Estimates for ideal, clean interfaces

surrogate r2SCAN+rVV10 run on cubic Rh (100)/orthorhombic BaI2 (101) (remark: this method failed a lab check: work of separation) finished: work of separation per unit area = 1.12 J/m2
surrogate r2SCAN+rVV10 run on Fm-3m PaN(100) on Fm-3m VN(100) finished: work of separation per unit area = 2.35 J/m2
surrogate r2SCAN+rVV10 run on cubic LaMg3 (111)/cubic Rh (111) finished: work of separation per unit area = 3.78 J/m2
surrogate r2SCAN+rVV10 run on cubic Mo3Si (110)/cubic V3Sb (110) finished: work of separation per unit area = 6.83 J/m2
surrogate r2SCAN+rVV10 run on hexagonal Zr (0001)/cubic YNi2 (111) finished: work of separation per unit area = 3.29 J/m2
surrogate r2SCAN+rVV10 run on tetragonal AgInSe2 (101)/orthorhombic Ca3GeO (121) finished: work of separation per unit area = 1.42 J/m2
surrogate r2SCAN+rVV10 run on P4/mcc TaTe4(100) on I4/mmm Na2HgO2(110) (remark: this method failed a lab check: work of separation) finished: work of separation per unit area = 0.33 J/m2
surrogate r2SCAN+rVV10 run on cubic NdZn (100)/hexagonal MoN (10-10) finished: work of separation per unit area = 3.19 J/m2
surrogate r2SCAN+rVV10 run on orthorhombic TiSi (210)/tetragonal Ir3Si (101) finished: work of separation per unit area = 4.56 J/m2
surrogate r2SCAN+rVV10 run on hexagonal V2GaC (0001)/rhombohedral NaYS2 (10-14) (remark: this method failed a lab check: work of separation) finished: work of separation per unit area = 1.63 J/m2
surrogate r2SCAN+rVV10 run on Fd-3m MgAl2O4(110) on Ia-3 La2O3(110) finished: work of separation per unit area = 1.51 J/m2
surrogate r2SCAN+rVV10 run on Au(111) on TaN-ended Ta2N(10−11) (ε-Fe2N structure) (remark: this method has passed no lab check, and failed one on pairs that react) finished: interface separation energy = 2.54 J/m2